Rough figures, taken from calculations and perturbed at random

| crystal | space group | case | theory | remark | result |
|---|---|---|---|---|---|
| monoclinic HfO2 | P21/c | Mg at a Hf site next to substitutional S on the O sublattice | approximate HSE06 | Mg_Hf–S_O(+4) may not be converged | fixed-charge binding energy (q = +4) 4.44 eV |
| theta-Al2O3 | - | Ga on Al's site next to interstitial H | approximate HSE06 | - | binding energy for Ga_Al(0) + H_i(+1) → Ga_Al–H_i(+1) 0.18 eV |
| 4H-SiC | - | Cl_C-F_i complex | approximate HSE06 | - | defect-pair binding energy for Cl_C(+1) + F_i(-1) → Cl_C–F_i(0) 1.24 eV |
| wurtzite GaN | - | S substituting for N with Fe substituting for Ga as its nearest neighbour | approximate HSE06 | - | binding energy of the pair in charge state 0 1 eV |
| beta-Ga2O3 | C2/m | one Ge atom in place of a host Ga atom and the Ca_Ga substitutional defect on neighbouring sites | approximate HSE06 | - | complex binding energy, Ca_Ga(-1) + Ge_Ga(+1) → Ca_Ga–Ge_Ga(0) 0.66 eV |